According to ML-DFT-r2SCAN, rhombohedral CdMnIn₄S₈ [R3m, no. 160] (evaluated at temperature T = 300 K) has a lattice contribution to thermal conductivity in the isotopically pure limit of 4.0 W m⁻¹ K⁻¹. At the ML-r2SCAN+U level, the (010) orthorhombic BaVOF₄ surface [Fdd2, no. 43] (from the bulk band edges) shows an ionization energy of 5.88 eV. According to ML-r2SCAN+rVV10, amorphous 80SiO₂·12Y₂O₃·5.7SrO·2.3La₂O₃ (remark: a learned potential made the glass) has a tensile modulus of 74 GPa. According to ML-DFT-HSE06, trigonal AlGaFeTe₄ [P3̄m1, no. 164] has an estimated VBM–CBM gap of 0.71 eV. At the ML-DFT-r2SCAN level, ZnO (0001̄) contacted by TiP shows an energy per unit interface area of -1.64 J m-2. At the ML-DFT-r2SCAN level, AlN (0001) contacted by Zr₂Ga shows an energy per unit interface area of 1.56 J m-2. According to ML-DFT-r2SCAN, LiPaUO6 [P321] (at 300 K) has a lattice contribution to thermal conductivity in the isotopically pure limit of 2.92 W m⁻¹ K⁻¹. At the ML-r2SCAN+rVV10 level, SrBiAgTe3 [P21/m] (remark: without LO-TO splitting) shows a highest optical phonon frequency at Γ of 141 cm-1. At the ML-DFT-r2SCAN level, N-terminated diamond (100) contacted by ScCo shows an energy per unit interface area of 1.36 J m-2. According to ML-DFT-r2SCAN, orthorhombic V₃N₅ [Cmcm, no. 63] (evaluated at temperature T = 300 K) has a lattice contribution to thermal conductivity in the isotopically pure limit of 13.0 W m⁻¹ K⁻¹. According to ML-DD-RSH-CAM, Rb_Ca in rhombohedral CaSO₃ (calcium sulfite) [R3m, no. 160] (remark: further charges may be stable) has a (0/−) CTL above the VBM of 2.06 eV. At the ML-r2SCAN+rVV10 level, the trigonal La₂O₂Se (011̄1)/tetragonal BaS₃ (001) interface (remark: this method failed a lab check) shows a work of separation of 0.38 J m-2. According to ML-DFT-HSE06, monoclinic WLi₄N₂H₄Br₂ [C2/m, no. 12] has an electronic dielectric constant of 3.24. At the ML-DFT-HSE06 level, monoclinic C₃H₁₂Ag₂Br₂N₆S₃ [P2/c, no. 13] shows an estimated VBM–CBM gap of 3.97 eV. According to ML-r2SCAN+rVV10, Pd(111) on TiB(101) (FeB structure) (remark: this method failed a lab check) has a work of separation of 4.46 J m-2. According to ML-r2SCAN+rVV10, P63/mmc Zr2InN(0001) on Pm-3m SrZrO3(100) (remark: this method failed a lab check) has a work of separation of 1.97 J m-2. According to ML-r2SCAN+rVV10, a Cr (110) coating on W-ended W₂B (001) (CuAl2 structure) (remark: this method failed a lab check) has a work of separation of 5.22 J m-2. At the ML-DFT-r2SCAN level, the HfSiO₄/Nb₃Be interface (remark: a learned potential made the glass) shows an ideal work of separation with unrelaxed surfaces of 2.14 J m-2. According to ML-DFT-r2SCAN, the (0001) surface of Cd2Co3As [R-3m] has a surface formation energy of 0.92 J m-2. At the ML-DFT-r2SCAN level, tetragonal Ag₅PtAu₄ [P4/mmm, no. 123] shows an estimated VBM–CBM gap of 0.00 eV. At the ML-DFT-r2SCAN level, tetragonal Sr₂Rh₁₂Te₇ [I4̄, no. 82] shows a plasma energy ħω_p of 1.90 eV. At the ML-DFT-r2SCAN level, carbon in iridium at 450 K shows a grain-boundary segregation free energy ΔG_seg of -1.24 eV. According to ML-r2SCAN+rVV10, a bilayer of YAsS₄ (remark: this method failed a lab check) has a work of separation of 0.228 J m-2. At the ML-DFT-r2SCAN level, orthorhombic Ga₄Ge₃Bi₂Se₆S₆ [Pmn2₁, no. 31] shows an estimated VBM–CBM gap of 1.65 eV.